Estimates, from a fitted model

# ML-estimated Knoop hardness [GPa]; ML-estimated enthalpy of formation ΔH_f [eV/atom]
Ta0.33Co0.67C = 17.3 -0.15
NaAgGaSe3 = 1.23 -0.70
Sc2BPt6 = 6.5 -0.95
Y2Sn = 2.91 -0.73
NdIr = 3.04 -0.61
ScCoSn = 6.0 -0.56
HfCu5Ge2 = 4.65 -0.24
Ti0.77Ta0.23B2 = 25.8 -1.02
Nb0.95Ta0.05N0.98 = 20.0 -1.16
Ge6Ti = 4.70 -0.16
Pd1.7Pt1.3 = 0.83 -0.02
B13O2 = 35.9 -0.76
Hg0.06Bi0.94 = 0.372 0.03
AsIrS = 15.0 -0.70
CaSn3W4N10 = 9.9 -0.38
Ti2Al0.59Sn0.41C = 4.61 -0.77
CuBi1.8Y0.2O4 = 3.76 -1.35
GaSiS3 = 3.05 -0.88
Ba5P3O12F = 4.04 -3.33
KAgSe5 = 0.86 -0.34
Eu5CaIr6As6 = 5.01 -0.94
Sr3Al4O9 = 7.0 -3.41
SnSi2 = 6.5 0.04
K3Bi2Cl9 = 0.52 -1.56